Surrogate-model predictions

## 4H-SiC, magnesium at a carbon site next to ruthenium on the carbon site
ML-estimated HSE06 results
remark: shallow levels aren't counted
transition level for +1/0 relative to the VBM: 1.58 eV

## monoclinic HfO2, F on O's site next to interstitial Cu
ML-HSE06 results
remark: shallow levels aren't counted
0/-2 level relative to the VBM: 5.37 eV